1. V$_{24}$Cl$_{11}$O$_{33}$F$_4$ [P$\bar{1}$]: ML-r2SCAN+U and HSE06 static ε$_r$ 13.5
2. a-Be$_{0.9}$Ge$_{0.1}$O$_{1.1}$–GaN interface: ML-r2SCAN with hybrid band edges (remark: a learned potential made the glass; this method failed a lab check) conduction band offset (CBO, Be$_{0.9}$Ge$_{0.1}$O$_{1.1}$ relative to GaN) 2.59 eV